Estimated by a model fitted to DFT

Compound & Space group & Case & Functional & Remark & Result \\
\hline
molybdenite (MoS$_2$) & P6$_3$/mmc & complex formed by Te substituting for S and Re substituting for Mo (Te$_{\mathrm{S}}$–Re$_{\mathrm{Mo}}$) & ML-predicted DFT-HSE06 & shallow levels aren't counted & charge-state transition level (0/+) referenced to the VBM 0.99 eV \\
alpha-quartz GeO$_2$ & P3$_1$21 & complex formed by interstitial Ni and Zn substituting for Ge (Ni$_{\mathrm{i}}$–Zn$_{\mathrm{Ge}}$) & estimated DFT-HSE06 & shallow levels aren't counted & charge-state transition level (+/2+) referenced to the VBM 0.43 eV \\